These calculated values have been blurred a little, so none is exact

According to approximate HSE06, the Au_Si-S_Si pair in diamond cubic Si [Fd-3m] has a neutral binding energy of 2.2 eV.

At the approximate HSE06 level, the Ca interstitial, q = +2 in SiGe [F-43m] (ordered zinc-blende) shows a long-range migration barrier (in all three dimensions) of 1.8 eV.

According to approximate r2SCAN, Au in interstitial configuration carrying total charge +3 in monoclinic ZrO2 has an activation energy for migration (within the (1 0 0) plane) of 3.99 eV.

According to approximate HSE06, Ga occupying one As site and Si occupying one As site on neighbouring sites in zinc-blende GaAs has a binding energy (positive if they attract) (Fermi level at the valence band's top) of 0.36 eV.

According to approximate HSE06, the nearest-neighbour pair of C occupying one O site and Ge at a site normally held by Si in α-quartz SiO2 (remark: C_O–Ge_Si(+3) can rearrange into a lower defect; C_O–Ge_Si(+3) has rearranged away from the named sites; C_O–Ge_Si(+3) may not be converged; C_O–Ge_Si can rearrange into a lower defect; the host may rearrange around C_O–Ge_Si(+3)) has a binding energy of the pair in charge state +3 of 1.94 eV.

According to approximate HSE06, a nearest-neighbor pair of a Lu_Hf substitution and a fluorine atom occupying an oxygen site in monoclinic HfO2 has a complex binding energy, F_O(0) + Lu_Hf(-1) → F_O–Lu_Hf(-1) of 1.12 eV.

At the approximate HSE06 level, O occupying one N site immediately neighbouring Mn at a site normally held by Ga in alpha-GaN shows a neutral complex dissociation energy of 2.82 eV.

According to approximate HSE06, Sr substituting for La paired with Sr replacing a La atom in rhombohedral LaAlO3 [R-3c] has a stabilization energy of the pair in Sr_La(0) + Sr_La(0) → Sr_La–Sr_La(0) of 0.13 eV.

At the approximate HSE06 level, the nearest-neighbour pair of a single C atom replacing O and substitutional N on the O site in HfZrO4 [Pc] (an ordered alloy) (remark: a level of C_O–N_O may be missing) shows a transition level above valence band (-1/-3) of 4.46 eV.

At the approximate HSE06 level, the Hf_Al-V_Al complex in theta-Al2O3 [C2/m] shows a ε(-1/-2) − E_V of 1.56 eV.

At the approximate HSE06 level, the Hf monovacancy paired with a vacancy left by a missing O atom at nearest-neighbour distance in zircon-type HfSiO4 shows an energy of the -2/-3 transition below the conduction band bottom of 2.56 eV.

According to approximate HSE06, one C atom in place of a host N atom directly beside C occupying one N site in β-Si3N4 has a E(0/-2) − E_VBM of 3.21 eV.

At the approximate r2SCAN level, Ar atom at an interstitial site carrying total charge 0 in hexagonal La2O3 shows a migration barrier (within the (0 0 1) plane) of 0.94 eV.

According to approximate HSE06, a single P atom replacing In and C on the P sublattice on neighbouring sites in zinc-blende InP [F-43m] has a position of the 0/-1 level above the VBM of 1.66 eV.

According to approximate HSE06, Al on B's site next to a vacancy of N in bulk hexagonal BN has a binding energy for Al_B(0) + v_N(0) → Al_B–v_N(0) of 2.99 eV.

At the approximate HSE06 level, a complex of a Ga_Si substitution and O replacing a C atom in 4H-SiC shows a fixed-charge binding energy (q = 0) of 0.85 eV.

According to approximate HSE06, an Al_Y substitution paired with F in place of one O atom in bixbyite Y2O3 has a ε(0/-1) − E_V of 4.93 eV.

According to approximate HSE06, the nearest-neighbour configuration of the N-on-O substitution and substitutional N on the O site in zircon-type ZrSiO4 (remark: N_O–N_O(+4) may not be converged; the host may rearrange around N_O–N_O(+3); the host may rearrange around N_O–N_O(+4)) has a depth of the +4/+3 level below the CBM of 5.91 eV.

At the approximate HSE06 level, the N-on-O substitution directly beside one Ga atom in place of a host Sn atom in litharge-type SnO shows a Fermi-level-dependent binding energy at mid-gap of 0.29 eV.

According to approximate r2SCAN, the +5 state of Sb(i) in InGaZnO4 (ordered crystalline) (remark: In r2SCAN a form with the displaced host atom further from the guest, or the host further rearranged, lies up to 0.8 eV below the lowest compact form; The lowest form's or the saddle's largest moves, in the smaller cell and then in HSE06, add up to over 0.8 Å, so HSE06's value is less sure) has a migration energy (along [0 1 0]) of 2.95 eV.

According to approximate HSE06, C occupying one N site in the first coordination shell of one Sc atom in place of a host Al atom in wurtzite AlN has a complex binding energy, C_N(0) + Sc_Al(0) → C_N–Sc_Al(0) of 0.37 eV.

According to approximate HSE06, Be substituting for B paired with Si on the As site in zinc-blende BAs has a transition level above valence band (-1/-2) of 0.78 eV.

At the approximate HSE06 level, a vacant O site next to a vacancy on the Ti site in rutile TiO2 [P42/mnm] (remark: sensitive to the host's soft mode; the host may rearrange around v_O–v_Ti(+2); a lower state of v_O–v_Ti(+2) may be missing; the host may rearrange around v_Ti(0)) shows a Fermi-level-dependent binding energy at the host's own trapped hole's level of 0.1 eV.

At the approximate r2SCAN level, C_O with a neighbouring V_O in charge state -2 in GeO2 (α-quartz) shows a rate-limiting migration barrier (along [0 0 1]) of 2.7 eV.